Calculated results with some random noise added

Within approximate HSE06, the B_Si-V_C pair in 4H-SiC in P63mc is found to have a fixed-charge binding energy for B_Si(-1) + v_C(+2) → B_Si–v_C(+1) of 2.14 eV.
S substituting for O directly beside Ge at a site normally held by Si in α-quartz SiO2 was studied in approximate HSE06, where its binding energy in the neutral charge state equals 0.83 eV.
Within approximate HSE06, a complex of the Si-on-Zn substitution and Cl on the O sublattice at nearest-neighbour separation in wurtzite ZnO in P63mc is found to have a Fermi-level-dependent binding energy at mid-gap of -1.67 eV.
A nearest-neighbor pair of Sn in place of one Si atom and an Au_Si substitution in Si-I was studied in approximate HSE06, where its binding energy (positive if they attract) (between neutral defects) equals 0.46 eV.
Within approximate HSE06, an extra, interstitial hydrogen atom beside carbon in place of one oxygen atom in α-Al2O3 in R-3c (remark: C_O–H_i(+5) may not be converged; the host may rearrange around C_O–H_i(+5); C_O(+4) may not be converged) is found to have a binding energy (positive if they attract) (C_O(+4) + H_i(+1) → C_O–H_i(+5)) of -0.96 eV.
Within approximate HSE06, Sc on Ga's site next to interstitial Be in hexagonal GaN is found to have a E_B (neutral) of 0.3 eV.
Within approximate HSE06, substitutional Y on the Al sublattice next to Zr replacing an Al atom in wurtzite AlN is found to have a neutral complex dissociation energy of 0.12 eV.
A barium atom occupying a hafnium site beside an aluminum atom occupying a hafnium site in monoclinic HfO2 was studied in approximate HSE06, where its binding energy (attraction positive) for Al_Hf(-1) + Ba_Hf(-2) → Al_Hf–Ba_Hf(-3) equals 0.75 eV.